Estimated by a model fitted to DFT

R$\bar{3}$m Ti$_8$C$_5$ (01$\bar{1}$5) grown on Fm$\bar{3}$m GeTe (110) by surrogate r²SCAN+rVV10 (remark: this method failed a lab check: work of separation) → work of separation per unit area 2.24 J/m2
P$\bar{6}$m2 MoP (0001) grown on P6/mmm YCo$_5$ (0001) by surrogate r²SCAN+rVV10 → work of separation per unit area 4.75 J/m2